A fitted model's guesses for known or invented materials (not calculations):

ML-r2SCAN+rVV10 run on a-Hf0.68Lu0.22Pb0.1O1.79 (remark: a learned potential made the glass) finished: formation energy = -3.57 eV/atom
ML-r²SCAN run on Ti62W19Zr19 amorphous alloy (remark: a learned potential made the glass) finished: formation energy = 0.17 eV/atom
ML-r2SCAN+rVV10 run on a-Si0.72Al0.28OxNy (N/(N+O) = 0.5) (remark: a learned potential made the glass) finished: formation energy = -1.99 eV/atom
ML-r2SCAN+rVV10 run on a-Al0.47Si0.2Y0.18Ti0.15O1.675 (remark: a learned potential made the glass) finished: formation energy = -3.30 eV/atom
ML-r2SCAN+rVV10 run on a-Si0.54C0.46 (mass density 2.861 g cm⁻³) (remark: a learned potential made the glass) finished: formation energy = 0.17 eV/atom
ML-r2SCAN+rVV10 run on amorphous La32Ta28Ti23Bi17 oxide (remark: a learned potential made the glass) finished: formation energy = -3.14 eV/atom
ML-r2SCAN+rVV10 run on a-C0.87H0.13 (mass density 2.146 g cm⁻³) (remark: a learned potential made the glass) finished: formation energy = 0.46 eV/atom
ML-r2SCAN+rVV10 run on a-Al0.54Y0.25Zr0.17Ti0.04O1.605 (remark: a learned potential made the glass) finished: formation energy = -3.48 eV/atom
ML-r2SCAN+rVV10 run on a-Pb16S41Se43 (remark: a learned potential made the glass) finished: formation energy = -0.02 eV/atom
ML-r2SCAN+rVV10 run on a-Ag7Ge11S31Se51 (remark: a learned potential made the glass) finished: formation energy = 0.01 eV/atom
ML-r2SCAN+rVV10 run on amorphous Ta87Co13 oxide (remark: a learned potential made the glass) finished: formation energy = -2.94 eV/atom
ML-r2SCAN+rVV10 run on amorphous Ta2O5-Y2O3 (molar ratio 96:4) (remark: a learned potential made the glass) finished: formation energy = -3.06 eV/atom
ML-r2SCAN+rVV10 run on amorphous Fe88F12 at 2.841 g/cm³ (remark: a learned potential made the glass) finished: formation energy = 0.14 eV/atom
ML-r2SCAN+rVV10 run on amorphous B40Si38Zr16Ir6 oxide (remark: a learned potential made the glass) finished: formation energy = -2.83 eV/atom
ML-r2SCAN+rVV10 run on a-Bi0.57P0.43O1.93 (remark: a learned potential made the glass) finished: formation energy = -1.92 eV/atom
ML-r2SCAN+rVV10 run on a-C27Co10H20Na43 (mass density 2.634 g cm⁻³) (remark: a learned potential made the glass) finished: formation energy = 0.01 eV/atom
ML-r2SCAN+rVV10 run on a-Hf0.71Ge0.2Li0.09O1.865 (remark: a learned potential made the glass) finished: formation energy = -3.25 eV/atom
ML-r2SCAN+rVV10 run on a-Al0.8Si0.14Y0.06OxNy (N/(N+O) = 0.42) (remark: a learned potential made the glass) finished: formation energy = -2.38 eV/atom
ML-r2SCAN+rVV10 run on a-H4N4Si34Ta58 (mass density 2.060 g cm⁻³) (remark: a learned potential made the glass) finished: formation energy = -0.22 eV/atom
ML-r2SCAN+rVV10 run on a-Hf0.76Zr0.2Zn0.04O1.96 (remark: a learned potential made the glass) finished: formation energy = -3.67 eV/atom
ML-r2SCAN+rVV10 run on a-Sn0.31In0.26Ga0.23Te0.2O1.755 (remark: a learned potential made the glass) finished: formation energy = -1.75 eV/atom
ML-r²SCAN run on Co27Fe59Hf9Mo5 amorphous alloy (remark: a learned potential made the glass) finished: formation energy = 0.08 eV/atom
ML-r2SCAN+rVV10 run on amorphous In61Bi39 oxide (remark: a learned potential made the glass) finished: formation energy = -1.61 eV/atom
ML-r2SCAN+rVV10 run on amorphous La55B45 oxide (remark: a learned potential made the glass) finished: formation energy = -3.34 eV/atom